1. Li4Al3Co3Ge4B2 (Immm): ML-DFT-r2SCAN formation energy -0.24 eV/atom
2. Na6Zr3Mo2WO18 (P2_1/c): ML-DFT-r2SCAN formation energy -2.66 eV/atom
3. ScVO3 (Ibca): ML-DFT-r2SCAN formation energy -3.24 eV/atom
4. NaAl2Si2 (P4/nmm): ML-DFT-r2SCAN formation energy 0.03 eV/atom
5. GeSn17C18 (Pm): ML-HSE06+D3 formation energy 0.26 eV/atom
6. Mg24Zn7NiO32 (Cm): ML-DFT-r2SCAN formation energy -2.59 eV/atom
7. GeBrF (Pnma): ML-rev-vdW-DF2 formation energy -1.31 eV/atom
8. Li7CaTi3O3 (P4_2/ncm): ML-DFT-PBEsol formation energy -1.22 eV/atom
9. ScTa3Zn32Ag12 (P63/mmc): ML-DFT-PBEsol formation energy -0.05 eV/atom
10. O3CuGa (Pnma): ML-DFT-r2SCAN formation energy -1.28 eV/atom
11. Sr4In5 (P63/mmc): ML-DFT-r2SCAN formation energy -0.55 eV/atom
12. Ca24In3Ga21Ge16P8 (P-62m): ML-DFT-r2SCAN formation energy -0.71 eV/atom
13. Ti2WSi2 (I4/mmm): ML-DFT-r2SCAN formation energy -0.56 eV/atom
14. LiPtRhO4 (P2/m): ML-DFT-r2SCAN formation energy -1.11 eV/atom
15. SrAlF6 (Fm-3m): ML-DFT-r2SCAN formation energy -3.39 eV/atom
16. KCrAg2Cl6 (R3): ML-r2SCAN+U formation energy -1.25 eV/atom